Machine-learning estimates, not calculations

| formula | theory | remark | ideal work of separation [J m⁻²] |
|---|---|---|---|
| cubic Cu₃Au(100)/trigonal CaMg₂As₂(0001) interface | estimated r2SCAN+rVV10 | this method failed a lab check: work of separation | 1.64 |
| I41/amd Sn(110) on P6/mmm FeSn(20-21) | estimated r2SCAN+rVV10 | - | 1.79 |